Mg2As2S7 (1 1 0) (#14), from the bulk band edges by ML-DFT (r2SCAN) => VBM depth below vacuum 6.55 eV
strontium uranate (1 0 2) (#57), from the bulk band edges by ML-DFT (r2SCAN) => VBM depth below vacuum 6.34 eV
BiTeSe (2 0 1) (#12), from the bulk band edges by ML-r2SCAN+rVV10 => VBM depth below vacuum 5.11 eV
ordered ThTe1.5Se0.5 (1 0 -1) (#11), from the bulk band edges by ML-r2SCAN+rVV10 => VBM depth below vacuum 5.18 eV
PdSc32Se32S15 (0 0 1) (#8), from the bulk band edges by ML-hybrid DFT (HSE06) => VBM depth below vacuum 6.03 eV
La2TiO5 (0 0 1) (#62), from the bulk band edges by ML-DFT (r2SCAN) => VBM depth below vacuum 5.37 eV
Al2Te2S (1 0 0) (#36), from the bulk band edges by ML-DFT (r2SCAN) => VBM depth below vacuum 6.22 eV
K3ZnCl5 (0 0 1) (#10), from the bulk band edges by ML-r2SCAN+rVV10 => VBM depth below vacuum 6.52 eV